Estimated by a model fitted to DFT

- film of palladium(001) on titanium carbide (110): ML-estimated r2SCAN+rVV10 (remark: this method has passed no lab check, and failed one on pairs that react) work of separation 4.34 J/m²
- P63/mmc Os(10-11) on Fm-3m Rh2P(100): ML-estimated r2SCAN+rVV10 work of separation 5.62 J/m²
- Pm-3m LaMg(110) on Fm-3m Rb2S(111): ML-estimated r2SCAN+rVV10 (remark: this method failed a lab check: work of separation) work of separation 0.37 J/m²
- Ti2AlN(0001)/LaNi2(110): ML-estimated r2SCAN+rVV10 work of separation 3.9 J/m²
- lead selenide (100)/platinum(II) sulfide (001): ML-estimated r2SCAN+rVV10 work of separation 0.32 J/m²
- P4/mmm NbRu(110) on Cmce Ga(111): ML-estimated r2SCAN+rVV10 work of separation 3.31 J/m²
- indium arsenide (110)/potassium triselenide (100): ML-estimated r2SCAN+rVV10 work of separation 0.63 J/m²
- Pm-3m MgAu(100) on Pm-3m UO3(100): ML-estimated r2SCAN+rVV10 (remark: this method failed a lab check: work of separation) work of separation 2.38 J/m²
- Nb6C5(021)/lanthanum monoselenide (100): ML-estimated r2SCAN+rVV10 work of separation 1.65 J/m²
- scandium trialuminide (110)/perovskite calcium stannate (001): ML-estimated r2SCAN+rVV10 (remark: this method failed a lab check: work of separation) work of separation 3.26 J/m²
- P63/mmc Os(0001) on R-3m TlBiS2(0001): ML-estimated r2SCAN+rVV10 (remark: this method failed a lab check: work of separation) work of separation 0.93 J/m²
- discandium carbide (01-11)/LiC(101): ML-estimated r2SCAN+rVV10 (remark: this method failed a lab check: work of separation) work of separation 1.46 J/m²
- niobium gallium carbide (0001)/nickel monosilicide (111): ML-estimated r2SCAN+rVV10 work of separation 4.61 J/m²
- hafnium(10-11)/scandium monosilicide (010): ML-estimated r2SCAN+rVV10 work of separation 2.55 J/m²
- Pnma CaTiO3(010) on R-3 BaSnF6(10-10): ML-estimated r2SCAN+rVV10 work of separation 0.99 J/m²
- R-3 CaSnO3(10-14) on Pnma NdScO3(100): ML-estimated r2SCAN+rVV10 work of separation 2.25 J/m²
- lead zirconate (100)/TiPtGe(110): ML-estimated r2SCAN+rVV10 work of separation 1.45 J/m²
- AgScSe2(10-12)/thallium iodide (010): ML-estimated r2SCAN+rVV10 work of separation 0.42 J/m²
- tantalum(100)/niobium diselenide (0001): ML-estimated r2SCAN+rVV10 work of separation 2.64 J/m²
- silver(100)/AlO2H(100): ML-estimated r2SCAN+rVV10 (remark: this method failed a lab check: work of separation) work of separation 0.43 J/m²
- FeAl3Si2(001)/gold(110): ML-estimated r2SCAN+rVV10 work of separation 3.33 J/m²
- Fdd2 Y3Ge5(011) on P-4m2 AlGaAs2(001) [zincblende (100)]: ML-estimated r2SCAN+rVV10 (remark: this method failed a lab check: work of separation) work of separation 1.43 J/m²
- P63/mmc Zr(0001) on I4/mmm RbAgO(110): ML-estimated r2SCAN+rVV10 (remark: this method failed a lab check: work of separation) work of separation 3.03 J/m²
- indium nitride (10-10)/potassium bromate (11-20): ML-estimated r2SCAN+rVV10 work of separation 0.75 J/m²
- magnesium stannide (111)/Ba2NF(0001): ML-estimated r2SCAN+rVV10 work of separation 0.93 J/m²
- ScPt3(100)/CaGa2As2(10-14): ML-estimated r2SCAN+rVV10 (remark: this method failed a lab check: work of separation) work of separation 2.1 J/m²
- Cu3Au(100)/La2BiO2(101): ML-estimated r2SCAN+rVV10 work of separation 1.69 J/m²
- BaMg2Bi2(0001)/gallium arsenate (0001): ML-estimated r2SCAN+rVV10 work of separation 2.09 J/m²
- Cmcm ScGe(001) on Fm-3m PtIn2(110): ML-estimated r2SCAN+rVV10 work of separation 1.77 J/m²
- film of nickel monoaluminide (110) on Mg-terminated potassium magnesium fluoride (001): ML-estimated r2SCAN+rVV10 (remark: this method failed a lab check: a work of adhesion's change between two substrates) work of separation 0.6 J/m²
- hafnium(10-10)/Mn2Au(103): ML-estimated r2SCAN+rVV10 work of separation 3.38 J/m²
- indium nitride (11-20)/barium zinc fluoride (010): ML-estimated r2SCAN+rVV10 work of separation 0.55 J/m²